Surrogate-model predictions

* hexagonal titanium(10$\bar{1}$0)/cubic Laves phase ScNi$_2$(111): ML-predicted r2SCAN+rVV10 ideal work of separation 4.99 J/m^2
* cubic Mo$_3$Ga(100)/tetragonal gold(I) iodide (001): ML-predicted r2SCAN+rVV10 (remark: this method failed a lab check: work of separation) ideal work of separation 1.72 J/m^2
* cubic cadmium telluride (100)/cubic HfPdSn(100): ML-predicted r2SCAN+rVV10 ideal work of separation 1.85 J/m^2
* hexagonal beryllium oxide (11$\bar{2}$0)/rhombohedral Ca$_2$PI(10$\bar{1}$4): ML-predicted r2SCAN+rVV10 ideal work of separation 0.42 J/m^2
* CuAu(101) on ReB2(11−20) (rhenium diboride structure): ML-predicted r2SCAN+rVV10 (remark: this method has passed no lab check, and failed one on pairs that react) ideal work of separation 3.34 J/m^2
* bcc molybdenum(110)/tetragonal copper dialuminide (211): ML-predicted r2SCAN+rVV10 ideal work of separation 3.92 J/m^2
* CuAu(101)/zirconia(101) (tetragonal zirconia type) stack: ML-predicted r2SCAN+rVV10 (remark: this method failed a lab check: a work of adhesion's change between two substrates) ideal work of separation 0.82 J/m^2
* β-W(100)/orthorhombic SrNbO$_3$(101): ML-predicted r2SCAN+rVV10 ideal work of separation 3.21 J/m^2
* Cmcm ZrTe5(010) on P-3m1 BaMg2As2(0001): ML-predicted r2SCAN+rVV10 (remark: this method failed a lab check: work of separation) ideal work of separation 0.34 J/m^2
* I4/mcm CoSn2(110) on P6/mmm CoSn(0001): ML-predicted r2SCAN+rVV10 ideal work of separation 3.34 J/m^2
* cubic iridium(110)/rock-salt terbium arsenide (100): ML-predicted r2SCAN+rVV10 ideal work of separation 3.21 J/m^2
* cubic SrMg(100)/γ-AgI(100): ML-predicted r2SCAN+rVV10 (remark: this method failed a lab check: work of separation) ideal work of separation 1.58 J/m^2
* P42/mnm TaO2(100) on Pca21 ZrO2(210): ML-predicted r2SCAN+rVV10 (remark: this method failed a lab check: work of separation) ideal work of separation 2.17 J/m^2
* L12 HfIr$_3$(100)/half-Heusler lithium zinc phosphide (110): ML-predicted r2SCAN+rVV10 (remark: this method failed a lab check: work of separation) ideal work of separation 3.75 J/m^2
* F-43m ZnS(111)B on P-3m1 SrMg2As2(0001): ML-predicted r2SCAN+rVV10 ideal work of separation 1.21 J/m^2
* cubic FeNi$_3$(100)/α-Al(111): ML-predicted r2SCAN+rVV10 ideal work of separation 4.65 J/m^2
* hexagonal niobium diboride (10$\bar{1}$1)/413 MAX phase AlTi$_4$N$_3$(0001): ML-predicted r2SCAN+rVV10 ideal work of separation 4.69 J/m^2
* P63/mmc PtSb(10-10) on P-4m2 InGaP2(100) [zincblende (110)]: ML-predicted r2SCAN+rVV10 (remark: this method failed a lab check: work of separation) ideal work of separation 1.42 J/m^2
* hexagonal vanadium aluminum carbide (0001)/L10 NbIr(100): ML-predicted r2SCAN+rVV10 ideal work of separation 5.64 J/m^2
* magnesium(0001)/orthorhombic perovskite-structured lanthanum scandate (001) stack: ML-predicted r2SCAN+rVV10 (remark: this method failed a lab check: a work of adhesion's change between two substrates) ideal work of separation 1.05 J/m^2
* tetragonal yttrium disilicide (101)/rock-salt mercury polonide (100): ML-predicted r2SCAN+rVV10 ideal work of separation 1.44 J/m^2
* bcc vanadium(111)/orthorhombic CaAg(111): ML-predicted r2SCAN+rVV10 ideal work of separation 2.2 J/m^2
* cubic rubidium fluoride (100)/cubic zirconium oxysulfide (110): ML-predicted r2SCAN+rVV10 ideal work of separation 0.6 J/m^2
* orthorhombic SrSi$_6$N$_8$(010)/hexagonal scandium oxysulfide (0001): ML-predicted r2SCAN+rVV10 ideal work of separation 2.14 J/m^2
* cubic BaMoO$_3$(110)/cubic YPt$_3$(110): ML-predicted r2SCAN+rVV10 ideal work of separation 2.74 J/m^2
* P6/mmm ZrB2(11-20) on I4/mmm Ca4Bi2O(001): ML-predicted r2SCAN+rVV10 (remark: this method failed a lab check: work of separation) ideal work of separation 1.34 J/m^2
* tetragonal Ti$_4$O$_5$(001)/cubic zirconium nitride (100): ML-predicted r2SCAN+rVV10 ideal work of separation 2.02 J/m^2
* hafnium oxide (010) (Pbca)/cubic barium fluoride (111): ML-predicted r2SCAN+rVV10 ideal work of separation 1.53 J/m^2
* P6222 TaGe2(10-10) on P42/mnm TaO2(100): ML-predicted r2SCAN+rVV10 ideal work of separation 1.34 J/m^2
* tetragonal Nb$_4$O$_5$(100)/orthorhombic calcium zirconate (001): ML-predicted r2SCAN+rVV10 (remark: this method failed a lab check: work of separation) ideal work of separation 2.52 J/m^2
* tetragonal dimolybdenum boride (001)/cubic YPt$_3$(110): ML-predicted r2SCAN+rVV10 ideal work of separation 4.99 J/m^2
* Fm-3m Pt(111) on Pbcn MgNb2O6(100): ML-predicted r2SCAN+rVV10 (remark: this method failed a lab check: work of separation) ideal work of separation 1.06 J/m^2